Approximate values: calculated results with some random noise added.

Checked the approximate HSE06 + spin-orbit coupling shift of the electron barrier for As_Ge on the film side of the a-Ti₀.₆₂(Si,Ge)0.38/Si₀.₅Ge₀.₅ contact (sample 2, site 2, neighbors: 4 Ti + 1 Ge + 1 Si) and got about -0.12 eV.
When Sb(0001) bonded to Ti-terminated Ti₃SiC₂(0001) is treated with approximate r²SCAN+rVV10, the work of separation is about 2.38 J/m².
For the complex formed by a missing Sr atom and Mg at the Ti position in tetragonal O₃SrTi (remark: sensitive to the host's soft mode; the perfect host can distort, which the reference lacks; the host may rearrange around Mg_Ti–v_Sr(0); the host may rearrange around Mg_Ti(0); the host may rearrange around v_Sr(0)), the binding energy (positive if they attract) (between neutral defects) expected from approximate hybrid DFT (HSE06) is about 0.5 eV.
System: Mg on Si's site next to S on O's site in alpha-quartz SiO2 (P3221) (remark: Mg_Si–S_O(+1) may not be converged); functional: approximate DFT (r2SCAN); metastable transition level above valence band (+2/+1): 1.26 eV.
